Estimates for ideal, clean interfaces

Calculations on tetragonal BaCu2O2 (001) grown on cubic NiO (100) with surrogate r2SCAN+rVV10 yield a W_sep of 1.11 J/m^2.
With surrogate r2SCAN+rVV10, we obtain for hexagonal PtSb (10-10) grown on tetragonal MgAs4 (100) (remark: this method failed a lab check: work of separation) a W_sep of 0.82 J/m^2.
Calculations on cubic Cu (111) grown on hexagonal Sr (0001) with surrogate r2SCAN+rVV10 yield a W_sep of 2.07 J/m^2.
With surrogate r2SCAN+rVV10, we obtain for orthorhombic SrCaGe (100) grown on monoclinic ZnWO4 (010) a W_sep of 1.04 J/m^2.
Calculations on Pnma Ir2Si(001) on C2/c CaGa4O7(110) with surrogate r2SCAN+rVV10 (remark: this method failed a lab check: work of separation) yield a W_sep of 1.98 J/m^2.
Calculations on C2/m Ni3Sn4(20-1) on R-3m Al4C3(0001) with surrogate r2SCAN+rVV10 (remark: this method failed a lab check: work of separation) yield a W_sep of 1.28 J/m^2.
Calculations on cubic PrHg (110) grown on cubic AgCl (110) with surrogate r2SCAN+rVV10 (remark: this method failed a lab check: work of separation) yield a W_sep of 1.87 J/m^2.
Calculations on tetragonal W2B (101) grown on TaN (11-20) (P-6m2) with surrogate r2SCAN+rVV10 yield a W_sep of 4.76 J/m^2.
Calculations on hexagonal Cr2AlC (0001) grown on hexagonal NiSb (0001) with surrogate r2SCAN+rVV10 yield a W_sep of 4.31 J/m^2.
With surrogate r2SCAN+rVV10, we obtain for tetragonal Ti3Ge (101) grown on HfO2 (210) (Pca2_1) (remark: this method failed a lab check: work of separation) a W_sep of 2.22 J/m^2.
With surrogate r2SCAN+rVV10, we obtain for cubic PtSn2 (110) grown on tetragonal ZnSnP2 (110) (remark: this method failed a lab check: work of separation) a W_sep of 1.03 J/m^2.
With surrogate r2SCAN+rVV10, we obtain for P42/n Hf3Ge(110) on F-43m GaAs(110) (remark: this method failed a lab check: work of separation) a W_sep of 2.98 J/m^2.
Calculations on R-3m Y2C(0001) on F-43m ScNiBi(110) with surrogate r2SCAN+rVV10 (remark: this method failed a lab check: work of separation) yield a W_sep of 2.25 J/m^2.
Calculations on orthorhombic LaCrO3 (110) grown on monoclinic Ta2O5 (100) with surrogate r2SCAN+rVV10 yield a W_sep of 1.9 J/m^2.
Calculations on orthorhombic YGe (111) grown on hexagonal TaS2 (0001) with surrogate r2SCAN+rVV10 yield a W_sep of 1.53 J/m^2.
With surrogate r2SCAN+rVV10, we obtain for Cmmm BiTi8O7(010) on Pm-3m Ti3AlC(111) a W_sep of 2.7 J/m^2.
With surrogate r2SCAN+rVV10, we obtain for cubic YIr2 (111) grown on cubic LuS (100) a W_sep of 2.35 J/m^2.
With surrogate r2SCAN+rVV10, we obtain for Al (001) deposited on ZrO2 (001) (baddeleyite structure) (remark: this method failed a lab check: a work of adhesion's change between two substrates) a W_sep of 1.31 J/m^2.
With surrogate r2SCAN+rVV10, we obtain for orthorhombic CrB (010) grown on cubic Mo (110) a W_sep of 5.4 J/m^2.
With surrogate r2SCAN+rVV10, we obtain for rhombohedral KSmS2 (0001) grown on orthorhombic CrSBr (001) a W_sep of 0.23 J/m^2.
With surrogate r2SCAN+rVV10, we obtain for Pnma Na2S5(001) on P21/m ZrS3(001) a W_sep of 0.27 J/m^2.
With surrogate r2SCAN+rVV10, we obtain for cubic Ba3SnO (110) grown on hexagonal NbB2 (0001) a W_sep of 1.46 J/m^2.
Calculations on Pnma SrNbO3(100) on Pm-3m Ti3AlC(110) with surrogate r2SCAN+rVV10 yield a W_sep of 2.88 J/m^2.
Calculations on tetragonal MoSi2 (110) grown on hexagonal Zr3Al3C5 (0001) with surrogate r2SCAN+rVV10 yield a W_sep of 2.82 J/m^2.
Calculations on cubic ZrO2 (110) grown on tetragonal LaOF (100) with surrogate r2SCAN+rVV10 yield a W_sep of 1.39 J/m^2.
Calculations on I4/mmm TaNi2(001) on P41212 Ti5Si4(101) with surrogate r2SCAN+rVV10 yield a W_sep of 4.33 J/m^2.
Calculations on tetragonal Ni2B (101) grown on orthorhombic NiSi (111) with surrogate r2SCAN+rVV10 yield a W_sep of 4 J/m^2.
Calculations on hexagonal Pt2Ge (10-10) grown on orthorhombic Ni2Si (100) with surrogate r2SCAN+rVV10 yield a W_sep of 3.98 J/m^2.
With surrogate r2SCAN+rVV10, we obtain for cubic BaMoO3 (110) grown on cubic ZrRh3 (111) a W_sep of 1.96 J/m^2.
With surrogate r2SCAN+rVV10, we obtain for cubic YH2 (110) grown on hexagonal K3As (10-10) (remark: this method failed a lab check: work of separation) a W_sep of 0.88 J/m^2.
Calculations on tetragonal Pt3Ge (112) grown on cubic BaNbO3 (110) with surrogate r2SCAN+rVV10 yield a W_sep of 2.14 J/m^2.
With surrogate r2SCAN+rVV10, we obtain for tetragonal MoSi2 (110) grown on hexagonal MoSe2 (0001) (remark: this method failed a lab check: work of separation) a W_sep of 0.71 J/m^2.